Estimates for ideal, clean interfaces

## Pnma Ni2Si(001) on I4/mcm Ta5Si3(101)
ML-estimated r²SCAN+rVV10 results
work of separation W_sep: 4.5 J m-2

## tetragonal PrOCl(001)/half-Heusler YNiSb(100) interface
ML-estimated r²SCAN+rVV10 results
work of separation W_sep: 0.5 J m-2

## P63/mmc RhTe(10-10) on Pa-3 MgTe2(110)
ML-estimated r²SCAN+rVV10 results
remark: this method failed a lab check: work of separation
work of separation W_sep: 0.8 J m-2

## TiSi2(111) (Fddd)/cubic Fe(110) interface
ML-estimated r²SCAN+rVV10 results
work of separation W_sep: 3.9 J m-2